Estimates for ideal, clean interfaces

Calculations on LaOF(100) covered by Pd2Ge(10-10) with ML-estimated r²SCAN+rVV10 (remark: this method failed a lab check: work of separation) yield a work of interfacial separation of 0.85 J/m². With ML-estimated r²SCAN+rVV10, we obtain for CaIn2P2(0001) covered by Ti5Si4(100) (remark: this method failed a lab check: work of separation) a work of interfacial separation of 2.28 J/m². Calculations on a film of Pd(111) on FeB-structured TiB(210) with ML-estimated r²SCAN+rVV10 (remark: this method has passed no lab check, and failed one on pairs that react) yield a work of separation (WoS) of 4.84 J/m². Calculations on AgI(110) covered by Hf5Ge3(10-10) with ML-estimated r²SCAN+rVV10 (remark: this method failed a lab check: work of separation) yield a work of interfacial separation of 1.76 J/m². Calculations on Sr2Nb2O7(010) covered by BaSrTi2O6(100) [perovskite (110)] with ML-estimated r²SCAN+rVV10 yield a work of interfacial separation of 0.95 J/m². Calculations on La2O2Te(103) covered by CsCl(110) with ML-estimated r²SCAN+rVV10 yield a work of interfacial separation of 0.45 J/m². With ML-estimated r²SCAN+rVV10, we obtain for NbB(001) covered by ScSi(010) a work of interfacial separation of 2.61 J/m². With ML-estimated r²SCAN+rVV10, we obtain for Pm-3m MgAu(111) on Fm-3m Th(111) a work of interfacial separation of 2.48 J/m². With ML-estimated r²SCAN+rVV10, we obtain for SrCaSi(100) covered by CoGe(100) (remark: this method failed a lab check: work of separation) a work of interfacial separation of 1.65 J/m². Calculations on BaWO4(101) covered by HfB12(110) with ML-estimated r²SCAN+rVV10 (remark: this method failed a lab check: work of separation) yield a work of interfacial separation of 1.21 J/m². With ML-estimated r²SCAN+rVV10, we obtain for Cu2MgSiSe4(010) covered by PdHg(101) (remark: this method failed a lab check: work of separation) a work of interfacial separation of 0.78 J/m². With ML-estimated r²SCAN+rVV10, we obtain for CrSi2(10-10) covered by KCl(110) a work of interfacial separation of 1.09 J/m².